Predictions of a model fitted to DFT for real and hypothetical materials (not calculations):

[ML-r2SCAN+rVV10] amorphous Hf72Sc23Ba5 oxide (remark: a learned potential made the glass): formation energy = -3.75 eV/atom